| compound | functional | remark | result |
|---|---|---|---|
| interface of InP with Al0.1875In0.8125As grown on In0.5Al0.5As0.3125P0.6875(110) | ML-HSE06 with spin–orbit coupling | this method failed a lab check | CBO (In0.8125Al0.1875As − InP) -0.17 eV |
| Si/Si0.96875Ge0.03125 on Si0.5Ge0.5(001) | ML-HSE06 with spin–orbit coupling | this method failed a lab check | CBO (Si0.96875Ge0.03125 − Si) 0.02 eV |
| interface of In0.375Al0.625As0.5Sb0.5 with Ga0.75Al0.25Sb grown on InAs(001) | ML-HSE06 with spin–orbit coupling | this method failed a lab check | CBO (Al0.25Ga0.75Sb − In0.375Al0.625As0.5Sb0.5) 0.11 eV |
| interface of GaSb0.125As0.875 with In0.8125Al0.1875As0.25P0.75 grown on GaAs(001) | ML-HSE06 with spin–orbit coupling | this method failed a lab check | CBO (In0.8125Al0.1875As0.25P0.75 − GaAs0.875Sb0.125) 0.04 eV |
| interface of In0.5Ga0.5As0.9375Sb0.0625 with In0.0625Ga0.9375As0.1875P0.8125 grown on AlAs(001) | ML-HSE06 with spin–orbit coupling | this method failed a lab check | CBO (In0.0625Ga0.9375As0.1875P0.8125 − In0.5Ga0.5As0.9375Sb0.0625) 0.55 eV |
| interface of In0.25Ga0.75As0.75P0.25 with InAs grown on GaAs(001) | ML-HSE06 with spin–orbit coupling | this method failed a lab check | CBO (InAs − In0.25Ga0.75As0.75P0.25) -0.50 eV |
| interface of CdTe0.1875Se0.8125 with Zn0.625Cd0.375Se0.375Te0.625 grown on ZnTe(001) | ML-HSE06 with spin–orbit coupling | this method failed a lab check | CBO (Zn0.625Cd0.375Se0.375Te0.625 − CdSe0.8125Te0.1875) 0.64 eV |
| interface of AlSb0.1875As0.8125 with Ge grown on Si0.5Ge0.5(001) | ML-HSE06 with spin–orbit coupling | this method failed a lab check | CBO (Ge − AlAs0.8125Sb0.1875) 0.24 eV |
| interface of CdS0.375Se0.5625Te0.0625 with In0.5625Al0.0625Ga0.375As grown on GaSb(001) | ML-HSE06 with spin–orbit coupling | this method failed a lab check | CBO (In0.5625Al0.0625Ga0.375As − CdS0.375Se0.5625Te0.0625) -0.20 eV |
| interface of Al0.375In0.625As with In0.25Al0.6875Ga0.0625As grown on GaAs(001) | ML-HSE06 with spin–orbit coupling | this method failed a lab check | CBO (In0.25Al0.6875Ga0.0625As − In0.625Al0.375As) 0.31 eV |
| interface of GaSb0.0625As0.9375 with Ga0.375In0.625P grown on In0.125Ga0.875P(110) | ML-HSE06 with spin–orbit coupling | this method failed a lab check | CBO (In0.625Ga0.375P − GaAs0.9375Sb0.0625) -0.07 eV |
| Zn0.375Cd0.625Se/GaAs0.5625Sb0.4375 on Zn0.625Cd0.375Se(001) | ML-HSE06 with spin–orbit coupling | this method failed a lab check | CBO (GaAs0.5625Sb0.4375 − Zn0.375Cd0.625Se) 0.37 eV |
| GaP/In0.875Al0.125As0.5625P0.4375 on GaAs(110) | ML-HSE06 with spin–orbit coupling | this method failed a lab check | CBO (In0.875Al0.125As0.5625P0.4375 − GaP) -0.32 eV |
| interface of InAs with In0.1875Al0.8125As0.1875Sb0.8125 grown on InP(001) | ML-HSE06 with spin–orbit coupling | this method failed a lab check | CBO (In0.1875Al0.8125As0.1875Sb0.8125 − InAs) 1.07 eV |
| interface of Al0.5Ga0.5As0.8125Sb0.1875 with In0.1875Al0.8125As0.6875Sb0.3125 grown on InAs(001) | ML-HSE06 with spin–orbit coupling | this method failed a lab check | CBO (In0.1875Al0.8125As0.6875Sb0.3125 − Al0.5Ga0.5As0.8125Sb0.1875) 0.33 eV |
| ZnS0.0625Te0.9375/InAs on InP(001) | ML-HSE06 with spin–orbit coupling | this method failed a lab check | CBO (InAs − ZnS0.0625Te0.9375) -1.50 eV |
| interface of CdTe0.375S0.625 with InP grown on GaSb(001) | ML-HSE06 with spin–orbit coupling | this method failed a lab check | CBO (InP − CdS0.625Te0.375) -0.04 eV |
| In0.0625Al0.9375As/Zn0.5625Cd0.3125Mg0.125S0.625Se0.375 on InP(001) | ML-HSE06 with spin–orbit coupling | this method failed a lab check | CBO (Zn0.5625Cd0.3125Mg0.125S0.625Se0.375 − In0.0625Al0.9375As) -0.35 eV |
| interface of Al0.25In0.75P with GaSb0.5625As0.4375 grown on InP(110) | ML-HSE06 with spin–orbit coupling | this method failed a lab check | CBO (GaAs0.4375Sb0.5625 − In0.75Al0.25P) -0.01 eV |
| In0.25Al0.25Ga0.5As/GaP0.5625Sb0.4375 on GaAs(001) | ML-HSE06 with spin–orbit coupling | this method failed a lab check | CBO (GaP0.5625Sb0.4375 − In0.25Al0.25Ga0.5As) 0.32 eV |
| interface of CdSe0.9375S0.0625 with ZnTe grown on In0.75Al0.25As(110) | ML-HSE06 with spin–orbit coupling | this method failed a lab check | CBO (ZnTe − CdS0.0625Se0.9375) 1.48 eV |
| interface of AlP0.25As0.75 with Ga0.125In0.875As grown on GaAs(001) | ML-HSE06 with spin–orbit coupling | this method failed a lab check | CBO (In0.875Ga0.125As − AlAs0.75P0.25) -0.60 eV |
| interface of In0.375Al0.25Ga0.375As with GaP0.1875As0.8125 grown on InP(001) | ML-HSE06 with spin–orbit coupling | this method failed a lab check | CBO (GaAs0.8125P0.1875 − In0.375Al0.25Ga0.375As) 0.04 eV |
| interface of Al0.8125In0.1875Sb with Cd0.1875Mg0.8125S0.4375Se0.5625 grown on Zn0.375Cd0.625Se(001) | ML-HSE06 with spin–orbit coupling | this method failed a lab check | CBO (Cd0.1875Mg0.8125S0.4375Se0.5625 − In0.1875Al0.8125Sb) -0.25 eV |